Machine-learning estimates, not calculations

At the ML-estimated r2SCAN+rVV10 level, a film of Cu3Al (100) on SrSb2O6 (10-11) (remark: this method failed a lab check: work of separation) shows a work of separation of 1.8 J/m². At the ML-estimated r2SCAN+rVV10 level, a film of RbLaS2 (10-14) on BaAu2P4 (001) shows a work of separation of 0.64 J/m². At the ML-estimated r2SCAN+rVV10 level, Fm-3m Rh(111) on P21/c MoO2(010) shows a work of separation of 1.99 J/m². According to ML-estimated r2SCAN+rVV10, Fm-3m Pt(100) on Pm-3m KTaO3(100) (remark: this method failed a lab check: work of separation) has a work of separation of 0.65 J/m². At the ML-estimated r2SCAN+rVV10 level, P213 CoSi(111) on Fd-3m Ti2C(111) shows a work of separation of 5.23 J/m². At the ML-estimated r2SCAN+rVV10 level, Pnma ZrPtGe(100) on Pnnm CrB4(101) shows a work of separation of 4.13 J/m². At the ML-estimated r2SCAN+rVV10 level, a film of ScAuSn (100) on PrOCl (001) shows a work of separation of 0.45 J/m². At the ML-estimated r2SCAN+rVV10 level, a film of YAg (100) on Ca2Ta2O7 (100) (remark: this method failed a lab check: work of separation) shows a work of separation of 2.11 J/m². At the ML-estimated r2SCAN+rVV10 level, a film of Sb2Te (0001) on SnTe (111) (remark: this method failed a lab check: work of separation) shows a work of separation of 0.5 J/m². At the ML-estimated r2SCAN+rVV10 level, the V-terminated V3Si (001)–Rh (001) interface (remark: this method has passed no lab check, and failed one on pairs that react) shows a work of separation of 5.82 J/m². At the ML-estimated r2SCAN+rVV10 level, Pm-3n W(110) on P63/mmc Re(0001) shows a work of separation of 5.49 J/m². At the ML-estimated r2SCAN+rVV10 level, a film of Ba2ZrO4 (001) on Rb2HgO2 (001) shows a work of separation of 0.89 J/m². At the ML-estimated r2SCAN+rVV10 level, a film of AlB2-type YSi2 (11-20) on SrZn2P2 (0001) (remark: this method failed a lab check: work of separation) shows a work of separation of 1.45 J/m². According to ML-estimated r2SCAN+rVV10, a film of Cu (110) on PdSe2 (001) (remark: this method failed a lab check: work of separation) has a work of separation of 1.41 J/m². At the ML-estimated r2SCAN+rVV10 level, R-3c Ni3C(10-14) on Pm-3m LaSn3(100) shows a work of separation of 3.47 J/m². According to ML-estimated r2SCAN+rVV10, a film of ferroelectric orthorhombic HfO2 (110) on B (01-12) has a work of separation of 2.66 J/m².